ML-HSE06 with spin–orbit coupling gives the In0.75Ga0.25As0.8125Sb0.1875–Ga0.5In0.5As heterointerface (substrate: GaSb(001)) (remark: this method failed a lab check) a conduction-band offset (second layer minus the first layer) of 0.04 eV.

ML-HSE06 with spin–orbit coupling gives the AlP–GaP0.25As0.75 heterointerface (substrate: Al0.125Ga0.875P(001)) (remark: this method failed a lab check) a conduction-band offset (second layer minus the first layer) of 0.60 eV.

ML-HSE06 with spin–orbit coupling gives the Ge0.46875Si0.53125–Ge heterointerface (substrate: Si0.75Ge0.25(001)) (remark: this method failed a lab check) a conduction-band offset (second layer minus the first layer) of 0.22 eV.

ML-HSE06 with spin–orbit coupling predicts that In0.125Al0.875As0.625Sb0.375/In0.25Ga0.75As0.25Sb0.75 on InP(001) (remark: this method failed a lab check) has a conduction-band offset (second layer minus the first layer) of -0.37 eV.

ML-HSE06 with spin–orbit coupling gives the Mg0.6875Cd0.3125Se–Ge heterointerface (substrate: GaAs(001)) (remark: this method failed a lab check) a conduction-band offset (second layer minus the first layer) of -0.08 eV.

ML-HSE06 with spin–orbit coupling predicts that the Cd0.875Hg0.125S–In0.4375Al0.5625As0.5P0.5 heterointerface (substrate: GaAs(001)) (remark: this method failed a lab check) has a conduction-band offset (second layer minus the first layer) of 1.03 eV.

ML-HSE06 with spin–orbit coupling gives the In0.3125Al0.375Ga0.3125As–Hg0.5Zn0.3125Cd0.0625Mg0.125S heterointerface (substrate: InP(001)) (remark: this method failed a lab check) a conduction-band offset (second layer minus the first layer) of -0.59 eV.

ML-HSE06 with spin–orbit coupling predicts that the Ga0.1875Al0.8125As–Ge0.28125Si0.71875 heterointerface (substrate: Si(110)) (remark: this method failed a lab check) has a conduction-band offset (second layer minus the first layer) of 0.04 eV.

ML-HSE06 with spin–orbit coupling gives Zn0.6875Mg0.3125S0.125Se0.875/ZnSe on ZnSe(110) (remark: this method failed a lab check) a conduction-band offset (second layer minus the first layer) of -0.10 eV.

ML-HSE06 with spin–orbit coupling gives the GaAs0.375P0.5Sb0.125–Ga0.6875In0.3125P heterointerface (substrate: MgS0.5Se0.5(110)) (remark: this method failed a lab check) a conduction-band offset (second layer minus the first layer) of 0.05 eV.

ML-HSE06 with spin–orbit coupling gives the In0.625Al0.0625Ga0.3125As–GaSb0.5625P0.4375 heterointerface (substrate: In0.375Al0.625As(001)) (remark: this method failed a lab check) a conduction-band offset (second layer minus the first layer) of 0.80 eV.

ML-HSE06 with spin–orbit coupling predicts that the Ge0.3125Si0.6875–AlSb0.3125P0.6875 heterointerface (substrate: GaAs(110)) (remark: this method failed a lab check) has a conduction-band offset (second layer minus the first layer) of 0.09 eV.

ML-HSE06 with spin–orbit coupling gives Ge0.875Sn0.125/Al0.25Ga0.75As0.375P0.625 on Si0.21875Ge0.78125(001) (remark: this method failed a lab check) a conduction-band offset (second layer minus the first layer) of 0.15 eV.

ML-HSE06 with spin–orbit coupling predicts that the In0.375Ga0.625As0.4375Sb0.5625–AlSb heterointerface (substrate: InP0.8125Sb0.1875(001)) (remark: this method failed a lab check) has a conduction-band offset (second layer minus the first layer) of 0.75 eV.

ML-HSE06 with spin–orbit coupling predicts that CdTe/Hg0.125Zn0.375Cd0.5Te on CdTe(001) (remark: this method failed a lab check) has a conduction-band offset (second layer minus the first layer) of -0.05 eV.

ML-HSE06 with spin–orbit coupling predicts that the In0.5625Al0.4375As0.5625Sb0.4375–Al0.5625In0.4375As heterointerface (substrate: InAs(001)) (remark: this method failed a lab check) has a conduction-band offset (second layer minus the first layer) of -0.07 eV.

ML-HSE06 with spin–orbit coupling gives the InP–Al0.4375In0.5625As heterointerface (substrate: InAs(001)) (remark: this method failed a lab check) a conduction-band offset (second layer minus the first layer) of 0.09 eV.

ML-HSE06 with spin–orbit coupling gives the CdS0.25Se0.0625Te0.6875–Mg0.4375Cd0.5625Te heterointerface (substrate: Cd0.5625Mg0.4375Te(001)) (remark: this method failed a lab check) a conduction-band offset (second layer minus the first layer) of 0.73 eV.

ML-HSE06 with spin–orbit coupling gives the Ga0.5625In0.4375As–Al0.6875In0.3125As heterointerface (substrate: InP(001)) (remark: this method failed a lab check) a conduction-band offset (second layer minus the first layer) of 0.77 eV.

ML-HSE06 with spin–orbit coupling predicts that the GaSb0.3125As0.6875–AlSb0.625As0.375 heterointerface (substrate: Si(001)) (remark: this method failed a lab check) has a conduction-band offset (second layer minus the first layer) of -0.26 eV.

ML-HSE06 with spin–orbit coupling gives the Si0.25Ge0.65625Sn0.09375–Ge0.84375Si0.15625 heterointerface (substrate: Ge(001)) (remark: this method failed a lab check) a conduction-band offset (second layer minus the first layer) of -0.02 eV.

ML-HSE06 with spin–orbit coupling predicts that the In0.1875Ga0.8125As0.5P0.5–MgTe0.0625Se0.9375 heterointerface (substrate: GaAs(001)) (remark: this method failed a lab check) has a conduction-band offset (second layer minus the first layer) of 0.30 eV.

ML-HSE06 with spin–orbit coupling predicts that In0.5625Al0.4375As0.9375P0.0625/In0.25Al0.5625Ga0.1875As0.75P0.25 on GaAs(001) (remark: this method failed a lab check) has a conduction-band offset (second layer minus the first layer) of 0.22 eV.

ML-HSE06 with spin–orbit coupling gives the Si0.09375Ge0.875Sn0.03125–Ge0.78125Si0.21875 heterointerface (substrate: Ge(110)) (remark: this method failed a lab check) a conduction-band offset (second layer minus the first layer) of 0.02 eV.

ML-HSE06 with spin–orbit coupling gives the Ga0.5Al0.5P–In0.3125Al0.6875As0.0625P0.9375 heterointerface (substrate: GaP(001)) (remark: this method failed a lab check) a conduction-band offset (second layer minus the first layer) of -0.19 eV.

ML-HSE06 with spin–orbit coupling gives the MgS–In0.5Ga0.5As0.1875P0.8125 heterointerface (substrate: Ge(001)) (remark: this method failed a lab check) a conduction-band offset (second layer minus the first layer) of -0.53 eV.

ML-HSE06 with spin–orbit coupling predicts that the Ga0.5In0.5P–In0.5Al0.3125Ga0.1875As0.125P0.875 heterointerface (substrate: GaAs(110)) (remark: this method failed a lab check) has a conduction-band offset (second layer minus the first layer) of 0.09 eV.

ML-HSE06 with spin–orbit coupling gives the Ga0.75Al0.25As–Mg0.75Zn0.25S heterointerface (substrate: ZnS0.9375Te0.0625(110)) (remark: this method failed a lab check) a conduction-band offset (second layer minus the first layer) of 0.19 eV.

ML-HSE06 with spin–orbit coupling gives the Cd0.375Hg0.625S–Cd0.25Mg0.75S0.4375Se0.5625 heterointerface (substrate: CdTe(001)) (remark: this method failed a lab check) a conduction-band offset (second layer minus the first layer) of 1.42 eV.

ML-HSE06 with spin–orbit coupling gives the Cd0.6875Zn0.3125Se–Al0.25In0.75As heterointerface (substrate: InP(001)) (remark: this method failed a lab check) a conduction-band offset (second layer minus the first layer) of 0.08 eV.

ML-HSE06 with spin–orbit coupling predicts that Ge0.90625Sn0.09375/Si0.84375Ge0.125Sn0.03125 on GaAs(110) (remark: this method failed a lab check) has a conduction-band offset (second layer minus the first layer) of -0.19 eV.

ML-HSE06 with spin–orbit coupling gives the Ge–Ge0.4375Si0.5625 heterointerface (substrate: GaAs(110)) (remark: this method failed a lab check) a conduction-band offset (second layer minus the first layer) of -0.18 eV.